These calculated values have been blurred a little, so none is exact

crystal & symmetry & system & method & remark & result \\
\hline
zinc-blende CdTe & - & F replacing a Te atom & approximate HSE06 & - & thermodynamic charge transition level (+1/-1) from the valence band 1.78 eV \\
3C-SiC & F-43m & B in place of one C atom next to a missing Si atom & approximate HSE06 & B_C–v_Si(0) can rearrange into a lower defect; B_C–v_Si(-1) can rearrange into a lower defect & transition level above valence band (0/-1) 1.64 eV \\
anatase TiO2 & - & Y on Ti's site next to Y on Ti's site & approximate HSE06 & the host may rearrange around Y_Ti–Y_Ti(+2); the host may rearrange around Y_Ti(+1) & binding energy associated with Y_Ti(+1) + Y_Ti(+1) → Y_Ti–Y_Ti(+2) -0.23 eV \\
monoclinic HfO2 & P21/c & C_O-Sn_Hf pair & approximate HSE06 & - & charge-conserving binding energy for C_O(+4) + Sn_Hf(0) → C_O–Sn_Hf(+4) 0.51 eV \\
ZnTe & F-43m & V_Te vacancy next to an extra, interstitial H atom & approximate HSE06 & the host may rearrange around v_Te–H_i(-1); v_Te–H_i can rearrange into a lower defect & thermodynamic +1/-1 level above the valence band 1.64 eV \\
sapphire (Al2O3) & - & carbon replacing an aluminum atom next to nitrogen replacing an oxygen atom & approximate HSE06 & C_Al–N_O(-6) can rearrange into a lower defect; C_Al–N_O(-6) has rearranged away from the named sites; some electrons of C_Al–N_O(-6) may be the host's own; C_Al–N_O(-6) may not be converged; the host may rearrange around C_Al–N_O(-6); the host may rearrange around C_Al(-3) & reaction energy gain for C_Al(-3) + N_O(-1) + 2 e⁻ → C_Al–N_O(-6) -0.19 eV \\
wurtzite BeO & - & S_O–V_O complex carrying total charge +2 & approximate HSE06 & - & rate-limiting migration barrier (within the (0 0 1) plane) 2.47 eV \\
wurtzite GaN & P63mc & first-neighbour pair formed by one Zn atom in place of a host Ga atom and the Be-on-Ga substitution & approximate HSE06 & - & neutral-state association energy -0.32 eV \\